Predictions of a model fitted to DFT for known or invented materials (not first-principles results)

When Pd3Ca on amorphous ZrO2 is calculated with ML-r2SCAN (remark: a learned potential made the glass), the unrelaxed work of separation is 2.22 J/m².
When a-P₀.₆₂Si₀.₃₈Ox is calculated with ML-r2SCAN (remark: a learned potential made the glass), the static dielectric constant is 4.54.